Estimates, from a fitted model

For each compound: ML-estimated incompressibility [GPa]; ML-estimated melting temperature T_m [K]
Cs3SnBr7: 10.3 760
KCuSi2: 28.5 898
DyGeRhO5: 151 1832
Sr2Li10ScTa3O16: 101 1694
Mn2.43Zn0.47Ca0.12Al1.9404Fe0.0396Si3O12: 180 1696